PbCuF6 (R-3) was studied in ML-r2SCAN meta-GGA, where its mh* equals 3.1 m0.
ScAg2BiSe4 (Pbcm) was studied in ML-r2SCAN meta-GGA, where its mh* equals 0.6 m0.
Within ML-r2SCAN+rVV10, C4H14Cl4CuF2 (P2_1/c) is found to have a mh* of 7 m0.
KCl·2H2O (P21/c) was studied in ML-r2SCAN+rVV10, where its mh* equals 11 m0.
Within ML-r2SCAN+rVV10, Tl4Nb2OS10 (Pca2_1) is found to have a mh* of 1.8 m0.
KGaNpN3 (P-1) was studied in ML-r2SCAN meta-GGA, where its mh* equals 5 m0.
Cs3Ca2US6 (C2/m) was studied in ML-r2SCAN+rVV10, where its mh* equals 26 m0.
LuTiO3 (Cc) was studied in ML-r2SCAN+U, where its mh* equals 13 m0.
Cs2NaP3O9 (P2_13) was studied in ML-r2SCAN meta-GGA, where its mh* equals 44 m0.
Rh6US12 (R-3) was studied in ML-r2SCAN meta-GGA, where its mh* equals 2.0 m0.
Within ML-r2SCAN meta-GGA, ZnCuF4 (P1) is found to have a mh* of 14 m0.
AgTiAuO4 (Imma) was studied in ML-r2SCAN meta-GGA, where its mh* equals 2.2 m0.
BaCa2SbP (P4mm) was studied in ML-r2SCAN+rVV10, where its mh* equals 1.8 m0.
Within ML-r2SCAN meta-GGA, KLiPbF6 (P-31c) is found to have a mh* of 28 m0.
Within ML-r2SCAN meta-GGA, GeCa(SO3)2 (C2/c) is found to have a mh* of 4 m0.
Within ML-r2SCAN+rVV10, BeH4C6O3 (P-1) is found to have a mh* of 5 m0.
Within ML-r2SCAN+U, Ca2MgTi2FeC2O12 (P-1) is found to have a mh* of 31 m0.
AgCrCoF6 (C2/c) was studied in ML-r2SCAN+U, where its mh* equals 9 m0.
C14H30WN8O2S2 (P-1) was studied in ML-r2SCAN+rVV10, where its mh* equals 12 m0.
Within ML-r2SCAN+rVV10, CsLiPbCl6 (P312) is found to have a mh* of 12 m0.
Ba2CoPtO6 (P-3m1) was studied in ML-r2SCAN+U, where its mh* equals 4 m0.
RbCdIrCl6 (P312) was studied in ML-r2SCAN+U+rVV10, where its mh* equals 7 m0.
Sr2PH (P2_1/c) was studied in ML-r2SCAN+rVV10, where its mh* equals 1.1 m0.
Within ML-r2SCAN meta-GGA, Ga3SbSe3 (Pmn2_1) is found to have a mh* of 0.6 m0.
CsAgI2 (P2/m) was studied in ML-r2SCAN meta-GGA, where its mh* equals 1.6 m0.
Nd5O4(SeO3)2Cl3 (C2/m) was studied in ML-r2SCAN meta-GGA, where its mh* equals 4 m0.
dolomite-type BaSn(BO3)2 was studied in ML-r2SCAN, averaged at 300 K, over all directions, where its average hole effective mass equals 4 m0.
C14H18Ag2I4O2 (P2_1/c) was studied in ML-r2SCAN+rVV10, where its mh* equals 2.8 m0.
Sr3Cu3(PO4)4 (P2_1/c) was studied in ML-r2SCAN meta-GGA, where its mh* equals 12 m0.
Within ML-r2SCAN meta-GGA, NaLiCaMgP2 (P3m1) is found to have a mh* of 0.7 m0.
Li5Zn2Ni3In5O15 (Cmcm) was studied in ML-r2SCAN meta-GGA, where its mh* equals 3.0 m0.
Within ML-r2SCAN meta-GGA, K3Rb3NaLiSb4O10 (Cm) is found to have a mh* of 4 m0.